P21/c La2Si2O7(011) on R-3m SrZrN2(10-14) by ML-r²SCAN+rVV10 with HSE06 band edges -> valence offset (film less substrate) -3.08 eV
P-3m1 Mg3Sb2(10-11) on C2/c CaGa4O7(100) by ML-r²SCAN+rVV10 with HSE06 band edges -> valence offset (film less substrate) 3.62 eV
R-3m NaInSe2(10-14) on R-3m KLuS2(0001) by ML-r²SCAN+rVV10 with HSE06 band edges -> valence offset (film less substrate) -1.49 eV
LiOH(001) (P4/nmm)/PbTiO3(100) (Pm-3m) heterojunction by ML-r²SCAN+rVV10 with HSE06 band edges -> valence offset (film less substrate) -1.70 eV
Pnma GeS(100) on Pn-3m Cu2O(111) by ML-r²SCAN+rVV10 with HSE06 band edges -> valence offset (film less substrate) -0.04 eV
NaBr(100) (Fm-3m)/SnSe(100) (Pnma) heterojunction by ML-r²SCAN+rVV10 with HSE06 band edges -> valence offset (film less substrate) -2.25 eV
RbN3(112) (I4/mcm)/BaTe2(100) (I4/mcm) heterojunction by ML-r²SCAN+rVV10 with HSE06 band edges -> valence offset (film less substrate) -2.60 eV
AlGaAs2(001) (P-4m2) [zincblende (100)]/TlBr(110) (Pm-3m) heterojunction by ML-r²SCAN+rVV10 with HSE06 band edges -> valence offset (film less substrate) 1.28 eV